Estimates only: a machine-learned model predicted what each named method would give, and no value below is a calculation or measurement. Some random noise has been added.

If ML-predicted r²SCAN is used for the Ga_Si substitutional defect located at the SiGe(110)/trivanadium silicide boundary (remark: an idealized interface), the resulting segregation energy (best interface site versus semiconductor bulk, negative values favour pile-up) is -0.6 eV.
Estimated dopant segregation energy for Sb on a host lattice site at the interface that SiGe(110) forms with magnesium (remark: an idealized interface) (ML-predicted r²SCAN): -1.19 eV.
As for one C atom in an interstitial position at the junction of ScPd2Ga and silicon(001) (remark: an idealized interface), the segregation energy (negative when the best interface site is more stable than a site inside the semiconductor) with ML-predicted r²SCAN comes out at about -2.23 eV.
At the ML-predicted r²SCAN level, the segregation energy (final minus initial energy as the dopant leaves the semiconductor interior for the best interface site) for N at an interstitial site at the germanium(001) face beneath a layer of vanadium (remark: an idealized interface) is -2.7 eV.
When the Sc_i defect located at the silicon(110)/BaGe6 (relaxed from COD 4341768) boundary (remark: an idealized interface) is treated with ML-predicted r²SCAN, the segregation energy is -2.2 eV.
The bulk-to-interface segregation energy obtained with ML-predicted r²SCAN for an interface between rhodium (fcc) and germanium(110) containing one Zr atom in an interstitial position (remark: an idealized interface) is about -3.06 eV.
We consider an interface between cobalt disilicide and germanium(110) containing N at an interstitial site (remark: an idealized interface), for which the ML-predicted r²SCAN energy of segregation (dopant at the optimal interface site minus dopant in the semiconductor) is about -1.6 eV.
